ML estimates for real and hypothetical materials.

According to ML-G0W0 with spin-orbit coupling, Ca2Sn (space group Fm-3m) has a predicted energy gap of 0.99 eV.

At the ML-r²SCAN+rVV10 with HSE06 band edges level, Rh(111) on Ga2O3(010) (β-gallia structure) shows an n-type barrier height of 1.39 eV.

At the ML-r2SCAN level, Mo8O (space group R-3m) shows a shear modulus G of 102 GPa.

According to an ML model of a dielectric-dependent hybrid+SOC, LaScO3/LaAl0.5Y0.5O3 on KTaO3(001) (remark: this method failed a lab check) has a band offset CBM(second layer) − CBM(first layer) of 0.46 eV.

According to ML-r2SCAN, the (001) surface of LiLa2HSe3 (space group Immm) (from the bulk band edges) has a valence band maximum below the vacuum level of 5.12 eV.

At the ML-r2SCAN level, Ir2FeSi (space group Fm-3m) shows an average linear thermal expansion coefficient at room temperature of 8.4 ppm/K.

According to ML-r2SCAN, Ra2GdAg5Se6 (space group C2/m) has a predicted energy gap of 1.41 eV.

At the ML-r²SCAN with HSE06's shift level, a-As31Ga9Te60 (remark: a learned potential made the glass; this method failed a lab check) shows a predicted Tauc bandgap Eg of 0.71 eV.

At the ML-r²SCAN+rVV10 level, Na6UMo4O18 (space group P-1) shows a predicted energy gap of 2.72 eV.

At the ML-r²SCAN+rVV10 level, Ge9PdSe6S5 (space group P21) shows a mean κ_lat at room temperature with no phonon–isotope scattering (r2SCAN phonon BTE) of 2.81 W m⁻¹ K⁻¹.

At the ML-r2SCAN level, NiIr3Sb12 (space group R-3) shows a Drude plasma frequency of 2.02 eV.

At the ML-r2SCAN level, Te in dilute solid solution in Al shows an E_sol relative to the pure solute element of 1.79 eV.

At the ML-r2SCAN level, a-La0.6Sr0.4O0.52N0.52 (remark: a learned potential made the glass) shows a DC dielectric constant of 23.0.

At the ML-r2SCAN level, paired C-on-Sb and Sb-on-C antisites in Zr4C2SbSe (space group P-6m2) (charge: 0) shows a close anti-site pair energy of 2.97 eV.

According to ML-r2SCAN, TiPt5Al2 (space group Pbam) has a predicted energy gap of 0.00 eV.

According to ML-r2SCAN, Zn3PdCa4 (space group P4/mmm) has a heat of formation of -0.36 eV atom⁻¹.